# Properties predicted by machine learning

According to ML-DFT (r2SCAN), amorphous Ge44Te30Se26 (remark: a learned potential made the glass) has a static k value of 23.3.

According to ML-hybrid DFT (HSE06), the (0001) facet of K2TiF6 (P-3m1, trigonal) (from the bulk band edges) has an IP of 9.67 eV.

According to ML-DFT (r2SCAN), FrRbF3 (I4/mcm, tetragonal) has a predicted VBM–CBM gap of 0.85 eV.

At the ML-r2SCAN+rVV10 level, I and Sc on each other's sites in YScI6 (C2, monoclinic) (charge: 0) shows a formation energy of a close antisite pair of 4.46 eV.

According to ML-r2SCAN with HSE06 band edges, YPt2 on silicon (001), with Mo segregation (remark: this method failed a lab check) has an n-type Schottky barrier of 0.50 eV.

At the ML-DFT (r2SCAN) level, non-crystalline yttrium silicon oxide (Y0.76Si0.24O1.62) (remark: a learned potential made the glass) shows a static k value of 15.1.

According to ML-DFT (r2SCAN), gadolinium diboride on gallium phosphide (110) has an interfacial energy γ of 0.11 J m⁻².

At the ML-r2SCAN with hybrid band edges level, amorphous Ti0.6Ga0.4O1.8 on Ge (remark: a learned potential made the glass; this method failed a lab check) shows an electron injection barrier of 1.36 eV.

At the ML-DFT (r2SCAN) level, amorphous Si52Al42Ti6 oxide (remark: a learned potential made the glass) shows a ΔE_form of -2.99 eV atom⁻¹.

At the ML-DFT (r2SCAN) level, Cs2Hg3Sn2 (I213) (temperature: 300) shows a κL (avg., isotopically pure, 300 K, r2SCAN-BTE) of 0.240 W m-1 K-1.

At the ML-DFT (r2SCAN) level, V4GaSiC2 (P-6m2, hexagonal) shows an electrical resistivity at 300 K of 23.1 μΩ·cm.

According to ML-r2SCAN+rVV10, non-crystalline Ge-Te-O (cation ratio Ge:Te = 78:22) (remark: a learned potential made the glass) has a per-atom formation energy of -1.57 eV atom⁻¹.

According to an ML model of the study of adsorption in HSE06+D4 (starting from r2SCAN's structures), the (010) surface of Pb2B2O5 (P1) has an adsorption energy E_ads of OH calculated using HSE06 with the D4 dispersion correction of 1.88 eV.

According to ML-DFT (r2SCAN), a-Ti-Ni (38 at.% Ni, balance Ti) (remark: a learned potential made the glass) has a per-atom formation energy of -0.21 eV atom⁻¹.

According to ML-r2SCAN+rVV10, Rb2CeBr2Cl4 (I4/mmm) has a predicted VBM–CBM gap of 1.65 eV.

According to ML-r2SCAN+D3, non-crystalline Se-As-Sb (34 at.% As and 6 at.% Sb, balance Se) (remark: a learned potential made the glass) has a predicted Eg (without band tails) of 1.64 eV.